Approximate values from a learned model for materials that may not exist

ML-r2SCAN+U run on MgV2O2(ZrO3) (Pbam) finished: modulus of elasticity in shear = 79 GPa
ML-DFT-r2SCAN run on KGe6 (Pm-3m), (111) surface finished: surface formation energy = 0.51 J m⁻²
ML-DFT-r2SCAN run on monoclinic BaFeCu2GeS12 (Cm) finished: ε∞ (r2SCAN) = 7.71
ML-r2SCAN+rVV10 run on amorphous Y57Ta32Bi11 oxide (remark: a learned potential made the glass) finished: material density = 6.80 g cm⁻³
ML-DFT-r2SCAN run on CoP3O9 (P-1), (1-10) surface finished: surface formation energy = 0.68 J m⁻²
ML-r2SCAN+U run on h-MnInO3 (P63cm) finished: orientation-averaged linear expansion coefficient α(300 K) = 7.8 ×10⁻⁶ K⁻¹
ML-DFT-r2SCAN run on MnNi2Pd3 (P-3m1), (10-10) surface finished: vacuum work function = 4.58 eV
ML-r2SCAN with HSE06's shift run on a-Ti0.58Nb0.42O2.21 (remark: a learned potential made the glass; this method failed a lab check) finished: estimated Tauc gap energy ET = 4.06 eV
ML-DFT-HSE06 run on Ca3Mn2O8 (R-3m) finished: electronic contribution to the dielectric constant = 3.86
ML-r2SCAN+rVV10 run on In (110) on a SrPd5 (10-10) substrate (remark: this method failed a lab check) finished: work of separation per unit area = 3.06 J m⁻²
ML-r2SCAN+rVV10 run on a-Hf0.57Si0.23Ta0.2O2.1 (remark: a learned potential made the glass) finished: material density = 7.34 g cm⁻³
ML-DFT-r2SCAN run on crystalline PtTa on a-ZrO2, with 4.5 interfacial O atoms per nm² (remark: a learned potential made the glass; this method failed a lab check) finished: effective work function of the metal on the dielectric = 4.35 eV